glassy Hf–Zr–Si–O (26.7 at.% Hf, 3.7 at.% Zr, 3 at.% Si and 66.7 at.% O)
functional: ML-r2SCAN+rVV10
remark: a learned potential made the glass
E_form: -3.66 eV atom⁻¹